ML estimates (not calculations)

We ran ML-DFT (r2SCAN) on CdSrSiO$_{4}$ (#19) and found that its hole eff. mass is 4.3 m_0.
We ran ML-r²SCAN+rVV10 on InAu2SiS4 (I222) and found that its hole eff. mass is 1.01 m_0.
When W$_{3}$NiZr$_{3}$Ba$_{2}$N$_{12}$ (#63) is calculated with ML-DFT (r2SCAN), the hole eff. mass is 2.48 m_0.
We ran ML-r²SCAN+rVV10 on AgLaSr$_{3}$NaCsSb$_{4}$ (#1) and found that its hole eff. mass is 0.55 m_0.
We ran ML-DFT (r2SCAN) on GaSrSiH (#156) and found that its hole eff. mass is 0.34 m_0.
We ran ML-r²SCAN+U on BaCoC$_{2}$O$_{6}$ (#9) and found that its hole eff. mass is 6.8 m_0.
When Ag$_{2}$Rb$_{13}$P$_{5}$ (#194) is calculated with ML-r²SCAN+rVV10, the hole eff. mass is 4.5 m_0.
We ran ML-DFT (r2SCAN) on BiCaSrSbO$_{6}$ (#16) and found that its hole eff. mass is 1.07 m_0.
When Lu$_{2}$SrGe$_{3}$O$_{10}$ (#2) is calculated with ML-DFT (r2SCAN), the hole eff. mass is 8.6 m_0.
When GaSc$_{7}$Ca$_{2}$Se$_{5}$S$_{9}$ (#1) is calculated with ML-DFT (r2SCAN), the hole eff. mass is 0.82 m_0.
We ran ML-r²SCAN+rVV10 on CuNaTe (#174) and found that its hole eff. mass is 0.46 m_0.
When FeNiCsF$_{6}$ (#149) is calculated with ML-r²SCAN+U, the hole eff. mass is 26.3 m_0.